Rough figures, taken from calculations and perturbed at random.

Within the approximate PBE0 approximation, the (2-/0) thermodynamic transition level above the valence band edge for La on Zr's site next to P on Si's site in ZrSiO4 (I41/amd) takes the value 6.47 eV.
Based on approximate HSE06, the (3+/4+) thermodynamic transition level above the valence band edge for Cl on C's site next to N on C's site in 4H-SiC (P63mc) (remark: Cl_C–N_C(+4) may not be converged) is estimated at 1.4 eV.
The entry for a solid solution of tungsten in gold at a temperature of 650 K records the approximate r2SCAN segregation free energy at grain boundaries (ΔF_seg) as about -0.2 eV.
Going by approximate r2SCAN+rVV10 with HSE06 band edges, the conduction band offset of CaO2H2 with respect to LaVO4 for a P-3m1 CaO2H2 (0001)/P21/c LaVO4 (010) heterostructure should be about 1.84 eV.
With approximate r2SCAN+rVV10 with HSE06 band edges, the valence band offset of Sb2Te2Se with respect to WS2 for 1L-WS2/1L-Sb2Te2Se (remark: this method failed a lab check: barrier for holes) is about 0.95 eV.
Approximate HSE06 | Ta_Hf–N_O in ferroelectric orthorhombic HfO2 | Eb for N_O[+] + Ta_Hf[+] -> (N_O–Ta_Hf)[2+] (positive if bound) | -0.05 eV
The approximate r2SCAN+rVV10 with HSE06 band edges result for the ΦBn of Fm-3m LaMg3(111) on R3m ZrCl2(0001) (remark: this method failed a lab check: a barrier's change between two metals on one substrate) is about 0.4 eV.
For Al substituting for Si on the film side of the interface between Si and amorphous Ti0.62Si0.38 (sample 1, site 12, coordinated by 8 Ti and 1 Si), approximate r2SCAN (VASP, relaxed) gives the segregation energy ΔE_seg vs. bulk as about 0.12 eV.
As for the Ge/Si(111) heterostructure with an interfacial Ge or Si atom replaced by Bi (1.95×10¹⁴ per cm²), the segregation energy from bulk Si with approximate HSE06 comes out at 0.0 eV.
If you need the transfer energy from bulk Si to bulk Si0.5Ge0.5 for Li as an interstitial at the interface of Si0.5Ge0.5 on Si(110) (1.19×10¹⁴ per cm²) (remark: the alloy is an ordered stand-in), approximate r2SCAN gives -0.10 eV.
Property: ΦBn; system: CdSe (0001) covered by TiGe2 (remark: this method failed a lab check: a barrier's change between two contacts on one III–V crystal; this method failed a lab check: a barrier's change between two nitrides or other such compounds on Si or Ge); approximate r2SCAN with HSE06 band edges value: about -0.15 eV.
We consider Ti on Mg's site in MgO (Fm-3m), for which the approximate PBE0 (+/2+) thermodynamic transition level above the valence band edge is about 2.66 eV.
Note on Mo0.75W0.25Te2 on MgAl2Se4: conduction band offset of Mo0.75W0.25Te2 with respect to MgAl2Se4 with approximate r2SCAN+rVV10 with HSE06 band edges is -0.45 eV.
For H_i–Hf_Al in theta-Al2O3, the Eb for neutral pair from neutral constituents (positive if bound) at the approximate HSE06 level of theory is 4.10 eV.
For Li_Ga–Hf_Ga in beta-Ga2O3, the approximate HSE06 Eb for neutral pair from neutral constituents (positive if bound) is about 3.3 eV.
Method: approximate r2SCAN; property: Em (3D); structure: Al migration by the interstitial mechanism in HfSiO4 (I41/amd, zircon-type, charge +1); value: 1.76 eV.
For the Em (3D) of interstitial Cu (Cu_i) diffusion in zinc-blende BAs (F-43m, q = +1), approximate HSE06 yields about 0.85 eV.
